Properties predicted by machine learning for possibly hypothetical materials.

monoclinic As2Ca2Ni (C2/m)
functional: ML-r2SCAN
bulk modulus under hydrostatic loading: 62 GPa

Ba4Hf2MgSnS10 (P-6m2)
functional: ML-r2SCAN
bulk modulus under hydrostatic loading: 54 GPa

tetragonal AlZr2 (I4/mcm)
functional: ML-r2SCAN
bulk modulus under hydrostatic loading: 102 GPa

tetragonal As4Ca2MgNi3 (P-4m2)
functional: ML-r2SCAN
bulk modulus under hydrostatic loading: 92 GPa

Ca2Au7Al12 (P-6)
functional: ML-r2SCAN
bulk modulus under hydrostatic loading: 100 GPa

tetragonal MnPd3 (I4/mmm)
functional: ML-r2SCAN
bulk modulus under hydrostatic loading: 163 GPa

Y2NiZn3 (P6/mmm)
functional: ML-r2SCAN
bulk modulus under hydrostatic loading: 80 GPa

hexagonal AlSrZn (P6_3/mmc)
functional: ML-r2SCAN
bulk modulus under hydrostatic loading: 36 GPa